# Output of a DFT surrogate for real and hypothetical materials (not calculations)

Crystal  Symmetry  System  Functional  Result
NiAl3Hf5  P6_3/mcm  -  ML-DFT (r2SCAN)  longitudinal sound speed 4.63 km/s
Au4PtSc5  P4/mmm  -  ML-DFT (r2SCAN)  mean sound speed 2.21 km/s
SnBeSb2  I-42d  -  ML-r²SCAN+rVV10 and r²SCAN  hole Frohlich coupling 0.060
K3Rh2AuF18  P-4m2  (110) surface  ML-DFT (r2SCAN)  estimated gap at face 0.64 eV
CaLaKMgO6  P1  -  ML-r²SCAN+U  bulk over shear modulus 2.04
MgPdEu  Pnma  neutral magnesium-site vacancy, Mg-rich limit  ML-DFT (r2SCAN)  change of net moment -0.31 μB
hexagonal PbI2(0001) [4H polytype]/rhombohedral AgScO2(01-12) heterojunction  -  -  ML-r²SCAN+rVV10 with HSE06 band edges  conduction offset (film less substrate) -1.92 eV
hexagonal La(0001) on an orthorhombic YGe(010) substrate  -  -  ML-r²SCAN+rVV10  contact potential 0.57 eV
Al11PdLa  P4_122  -  ML-DFT (r2SCAN)  elastic constant (C13) 66 GPa
FeN3O9  C2/m  -  ML-hybrid DFT (HSE06)  largest atomic moment 4.1 μB
PrNaS2  R3m  -  ML-r²SCAN+rVV10  vibrational free energy (1000 K) -391 meV/atom
SnZn2Y  P6_3/mmc  -  ML-DFT (r2SCAN)  volume 20.8 Å³/atom